Within ML-r²SCAN, LaN2O2TiV3 (space group Pmm2) is found to have an ω_p of 2.46 eV.
Within ML-r²SCAN, Ag4CuSe11Sn3Ti9 (space group P3m1) is found to have a ΔH_f of -0.85 eV per atom.
AuB3Te4 (space group P-4m2) was studied in ML-r2SCAN+rVV10, where its effective mass of electrons equals 0.33 m0.
Within ML-r²SCAN, a dilute Ba dopant in Co (space group Im-3m) is found to have a solution energy E_sol (elemental solute reference) of 5.90 eV.
Within ML-HSE06+SOC, Al0.75Ga0.25As0.9375P0.0625/In0.0625Ga0.9375P0.6875Sb0.3125 on InP(001) (remark: this method failed a lab check) is found to have a barrier height for holes going from the first layer to the second layer of -0.53 eV.
B3O6Y (space group C2) was studied in ML-r²SCAN, where its ΔH_f equals -2.96 eV per atom.
Within ML-HSE, ordered Si1.5Sn1.5S7 (space group P-42m) is found to have a predicted band-gap energy of 2.18 eV.
Within ML-r²SCAN, a dilute In dopant in bcc Mo is found to have a solution energy E_sol (elemental solute reference) of 0.84 eV.
Within ML-r2SCAN+rVV10, non-crystalline Ge–Se–S (4 at.% Ge, 35 at.% Se and 61 at.% S) (remark: a learned potential made the glass) is found to have an energy of formation ΔE_f of 0.07 eV per atom.
Within ML-r²SCAN, Ga/InAlP2(001) is found to have an interfacial energy of 0.32 J/m².
A neutral vacancy on the Ba sublattice in BaGaInS4 (space group Cmcm) (Ba-rich conditions) was studied in ML-r²SCAN, where its formation energy E_f equals 7.58 eV.
AlCoGa4 (space group I4/mcm) was studied in ML-r²SCAN, where its predicted band-gap energy equals 0.00 eV.
Within ML-r²SCAN, K2Mo3S4 (space group R-3) is found to have a predicted band-gap energy of 0.88 eV.
a CdS0.625Te0.375/Zn0.25Cd0.75Se heterostructure on a (001) ZnTe substrate was studied in ML-HSE06+SOC (remark: this method failed a lab check), where its barrier height for holes going from the first layer to the second layer equals 0.29 eV.
Within ML-r²SCAN, Au8Cd7In4Pd2Tb2 (space group I4/mmm) is found to have an ω_p of 5.11 eV.
SrCa3O4 (space group Pm-3m) was studied in ML-r²SCAN, where its high-frequency dielectric constant equals 3.53.
Within ML-r2SCAN with HSE06's shift, non-crystalline Zn0.62Ga0.32Hf0.06Ox (remark: a learned potential made the glass; this method failed a lab check) is found to have a predicted E_g (Tauc) of 2.82 eV.
Within ML-r2SCAN+rVV10 with HSE06 band edges, Sr-terminated SrHfO3(101) with a Ta(110) overlayer is found to have an n-type SBH of 1.24 eV.
BO4RbZn2 (space group I-42m) was studied in ML-r2SCAN+rVV10, where its bulk modulus B equals 131 GPa.
HgLa2O4 (space group Fd-3m) was studied in ML-HSE06 with spin-orbit coupling where it matters, over all directions, where its effective mass of electrons equals 0.40 m0.
Ag5Al2F12 (space group C2/m) was studied in ML-r²SCAN (remark: without LO-TO splitting), where its maximum zone-center phonon frequency (no LO-TO splitting) equals 639 1/cm.
Within ML-r²SCAN, a (001) slab of Ni5Zr3 (space group P4/mmm) is found to have a γ_surf of 2.08 J/m².
Within ML-r2SCAN+D3, non-crystalline gallium-arsenic (30 at.% Ga and 70 at.% As) (remark: a learned potential made the glass) is found to have a predicted band gap E_g excluding band-tail states of 1.60 eV.
1L BiOBr supported on CoSi2(110) was studied in ML-r2SCAN+rVV10, where its unrelaxed W_sep equals 0.29 J/m².